## Pt2S5 (platinum sulfide) (Pbcn, No. 60), P atom occupying a S lattice site
ML-r2SCAN with HSE06 band edges results
remark: further charges may be stable
(1−/0) charge transition level below the CBM: 1.04 eV